Estimates for ideal, clean interfaces

{"compound": "R-3m Bi(0001) on P63/mmc NbSe2(0001)", "method": "ML-predicted r2SCAN+rVV10", "W_sep [J/m2]": 0.51}
{"compound": "Zr3O(11-23) (R-3c)/NbB2(0001) (P6/mmm) interface", "method": "ML-predicted r2SCAN+rVV10", "W_sep [J/m2]": 5.16}
{"compound": "Pd3Sn(110) (Pm-3m)/Pt(110) (Fm-3m) interface", "method": "ML-predicted r2SCAN+rVV10", "W_sep [J/m2]": 4.38}
{"compound": "Nb3S4(10-10) (P63/m)/MgAu(110) (Pm-3m) interface", "method": "ML-predicted r2SCAN+rVV10", "W_sep [J/m2]": 1.69}
{"compound": "LiGa(111) (Fd-3m)/TiSe2(0001) (P-3m1) interface", "method": "ML-predicted r2SCAN+rVV10", "W_sep [J/m2]": 0.9}
{"compound": "CuBS2(101) (I-42d)/In2Si2O7(110) (C2/m) interface", "method": "ML-predicted r2SCAN+rVV10", "W_sep [J/m2]": 1.05}
{"compound": "CaIn2P2(10-12) (P63/mmc)/PbTiO3(100) (Pm-3m) interface", "method": "ML-predicted r2SCAN+rVV10", "W_sep [J/m2]": 1.01}
{"compound": "Mo3Ge(100) (Pm-3n)/Cu3NbS4(100) (P-43m) interface", "method": "ML-predicted r2SCAN+rVV10", "remark": "this method failed a lab check: work of separation", "W_sep [J/m2]": 1.89}
{"compound": "I-42d AgInS2(110) on I4mm Pb2ZrTiO6(100) [perovskite (110)]", "method": "ML-predicted r2SCAN+rVV10", "W_sep [J/m2]": 0.87}
{"compound": "P6/mmm HfB2(10-11) on R-3m Al4C3(0001)", "method": "ML-predicted r2SCAN+rVV10", "remark": "this method failed a lab check: work of separation", "W_sep [J/m2]": 1.79}
{"compound": "Nb3Si2(111) (P4/mbm)/TbMg(100) (Pm-3m) interface", "method": "ML-predicted r2SCAN+rVV10", "W_sep [J/m2]": 2.92}
{"compound": "R32 Ni3Se2(10-11) on Fm-3m KBr(100)", "method": "ML-predicted r2SCAN+rVV10", "remark": "this method failed a lab check: work of separation", "W_sep [J/m2]": 0.28}
{"compound": "NbIr3(110) (Pm-3m)/Ge(100) (Fd-3m) interface", "method": "ML-predicted r2SCAN+rVV10", "remark": "this method failed a lab check: work of separation", "W_sep [J/m2]": 3.63}
{"compound": "AuSn(10-10) (P63/mmc)/NdGa2(10-11) (P6/mmm) interface", "method": "ML-predicted r2SCAN+rVV10", "W_sep [J/m2]": 1.81}
{"compound": "Pnma AlO2H(100) on R-3m KSmS2(10-14)", "method": "ML-predicted r2SCAN+rVV10", "W_sep [J/m2]": 0.52}
{"compound": "Ti2O(0001) (P-3m1)/Zr5Si3(0001) (P63/mcm) interface", "method": "ML-predicted r2SCAN+rVV10", "W_sep [J/m2]": 4.06}
{"compound": "Fe3Al2Si4(021) (Cmcm)/Fe2B(211) (I4/mcm) interface", "method": "ML-predicted r2SCAN+rVV10", "W_sep [J/m2]": 3.99}
{"compound": "Nb3S4(10-10) (P63/m)/KI(100) (Fm-3m) interface", "method": "ML-predicted r2SCAN+rVV10", "remark": "this method failed a lab check: work of separation", "W_sep [J/m2]": 0.65}
{"compound": "VIr3(111) (Pm-3m)/V8N(100) (P42/mnm) interface", "method": "ML-predicted r2SCAN+rVV10", "W_sep [J/m2]": 5.99}
{"compound": "Sc2Se3(001) (Fddd)/Ga2Se3(010) (Cc) interface", "method": "ML-predicted r2SCAN+rVV10", "W_sep [J/m2]": 1.02}
{"compound": "Nb3Si2(100) (P4/mbm)/Ba2ZnN2(101) (I4/mmm) interface", "method": "ML-predicted r2SCAN+rVV10", "remark": "this method failed a lab check: work of separation", "W_sep [J/m2]": 2.62}
{"compound": "Tm(10-11) (P63/mmc)/Cu15Si4(110) (I-43d) interface", "method": "ML-predicted r2SCAN+rVV10", "W_sep [J/m2]": 3.34}
{"compound": "Cmcm BaPd(010) on P21/c Ba2Bi2O5(100)", "method": "ML-predicted r2SCAN+rVV10", "remark": "this method failed a lab check: work of separation", "W_sep [J/m2]": 0.68}
{"compound": "Pnna GeAsSe(001) on Cmcm CsCuO(100)", "method": "ML-predicted r2SCAN+rVV10", "W_sep [J/m2]": 0.47}
{"compound": "BaAg5(10-10) (P6/mmm)/AgGaTe2(110) (I-42d) interface", "method": "ML-predicted r2SCAN+rVV10", "remark": "this method failed a lab check: work of separation", "W_sep [J/m2]": 1.41}
{"compound": "ScGe2(021) (Cmcm)/ZnGeAs2(110) (I-42d) interface", "method": "ML-predicted r2SCAN+rVV10", "remark": "this method failed a lab check: work of separation", "W_sep [J/m2]": 1.45}
{"compound": "SrIn2O4(001) (Pnma)/SiO2(100) (P41212) interface", "method": "ML-predicted r2SCAN+rVV10", "W_sep [J/m2]": 2.42}
{"compound": "NbPd3(001) (I4/mmm)/ZrRu(110) (Pm-3m) interface", "method": "ML-predicted r2SCAN+rVV10", "W_sep [J/m2]": 4.35}
{"compound": "TiAl3(112) (I4/mmm)/V2C(110) (Pbcn) interface", "method": "ML-predicted r2SCAN+rVV10", "W_sep [J/m2]": 3.74}
{"compound": "Ir3Ge7(100) (Im-3m)/Si(100) (Fd-3m) interface", "method": "ML-predicted r2SCAN+rVV10", "remark": "this method failed a lab check: work of separation", "W_sep [J/m2]": 2.5}
{"compound": "Ag2BaSnSe4(010) (I222)/InP(111)B (F-43m) interface", "method": "ML-predicted r2SCAN+rVV10", "W_sep [J/m2]": 1.01}
{"compound": "Ge(110) (Fd-3m)/Ba2ZnN2(001) (I4/mmm) interface", "method": "ML-predicted r2SCAN+rVV10", "W_sep [J/m2]": 0.99}